{"compound": "Al-Nb-O-N glass (cation ratio Al:Nb = 93:7, N/(N+O) = 0.5)", "method": "ML-r2SCAN with HSE06's shift", "remark": "a learned potential made the glass; this method failed a lab check", "predicted Tauc gap [eV]": 3.7}
{"compound": "amorphous Ga36Al9Se49W6", "method": "ML-r2SCAN with HSE06's shift", "remark": "a learned potential made the glass; this method failed a lab check", "predicted Tauc gap [eV]": 1.7}
{"compound": "TiLuOx glass (Ti:Lu = 60:40)", "method": "ML-r2SCAN with HSE06's shift", "remark": "a learned potential made the glass; this method failed a lab check", "predicted Tauc gap [eV]": 4.2}
{"compound": "amorphous Nb50Bi50 oxide", "method": "ML-r2SCAN with HSE06's shift", "remark": "a learned potential made the glass; this method failed a lab check", "predicted Tauc gap [eV]": 3.7}
{"compound": "Ga–As–S glass (25 at.% Ga, 11 at.% As and 64 at.% S)", "method": "ML-r2SCAN with HSE06's shift", "remark": "a learned potential made the glass; this method failed a lab check", "predicted Tauc gap [eV]": 2.2}
{"compound": "amorphous Te89Ag11 oxide", "method": "ML-r2SCAN with HSE06's shift", "remark": "a learned potential made the glass; this method failed a lab check", "predicted Tauc gap [eV]": 3.4}
{"compound": "Ge–Te–Se glass (24 at.% Ge, 30 at.% Te and 46 at.% Se)", "method": "ML-r2SCAN with HSE06's shift", "remark": "a learned potential made the glass; this method failed a lab check", "predicted Tauc gap [eV]": 1.1}
{"compound": "Ga–In–As glass (20 at.% Ga, 8 at.% In and 72 at.% As)", "method": "ML-r2SCAN with HSE06's shift", "remark": "a learned potential made the glass; this method failed a lab check", "predicted Tauc gap [eV]": 1.0}
{"compound": "As–Te glass (83 at.% As and 17 at.% Te)", "method": "ML-r2SCAN with HSE06's shift", "remark": "a learned potential made the glass; this method failed a lab check", "predicted Tauc gap [eV]": 0.7}
{"compound": "amorphous Ta64Te36 oxide", "method": "ML-r2SCAN with HSE06's shift", "remark": "a learned potential made the glass; this method failed a lab check", "predicted Tauc gap [eV]": 4.1}
{"compound": "GaSiOx glass (Ga:Si = 60:40)", "method": "ML-r2SCAN with HSE06's shift", "remark": "a learned potential made the glass; this method failed a lab check", "predicted Tauc gap [eV]": 4.2}
{"compound": "amorphous Si50Zr36Ni14 oxide", "method": "ML-r2SCAN with HSE06's shift", "remark": "a learned potential made the glass; this method failed a lab check", "predicted Tauc gap [eV]": 5.4}